Machine-learning estimates (not calculations).

ML-r2SCAN+D3 run on amorphous Ge25Te50S25 (remark: a learned potential made the glass) finished: energy of formation = -0.1 eV/atom
ML-DFT-r2SCAN run on amorphous Al77Si14Mg9 oxide (remark: a learned potential made the glass) finished: energy of formation = -3.1 eV/atom
ML-DFT-r2SCAN run on a-SiSrAlON (29.1 at.% Si, 8.2 at.% Sr, 1.6 at.% Al, 45.9 at.% O and 15.3 at.% N) (remark: a learned potential made the glass) finished: energy of formation = -2.5 eV/atom
ML-r2SCAN+D3 run on a-S-Ga (27 at.% Ga, balance S) (remark: a learned potential made the glass) finished: energy of formation = -0.4 eV/atom
ML-DFT-r2SCAN run on amorphous Si83Sr17 oxynitride with 17% N (remark: a learned potential made the glass) finished: energy of formation = -2.6 eV/atom
ML-DFT-r2SCAN run on a-SiTaAlON (22.3 at.% Si, 9.3 at.% Ta, 2.7 at.% Al, 53.2 at.% O and 12.5 at.% N) (remark: a learned potential made the glass) finished: energy of formation = -2.5 eV/atom
ML-DFT-r2SCAN run on amorphous Ti57Si28Mg15 oxynitride with 33% N (remark: a learned potential made the glass) finished: energy of formation = -2.3 eV/atom
ML-DFT-r2SCAN run on a-SiMgSrON (27.4 at.% Si, 6.5 at.% Mg, 6.5 at.% Sr, 43.6 at.% O and 16.1 at.% N) (remark: a learned potential made the glass) finished: energy of formation = -2.4 eV/atom